Estimated by a model fitted to DFT

polar orthorhombic HfO2, complex of Hf replacing an O atom and the Hf vacancy
functional: ML-HSE06
energy lowering upon pairing, Hf_O(+6) + v_Hf(-4) → Hf_O–v_Hf(+2): 6.37 eV